The (100) surface of Ag4CdO5 (space group I4/m) was studied in ML-r²SCAN, where its workfunction equals 5.6 eV.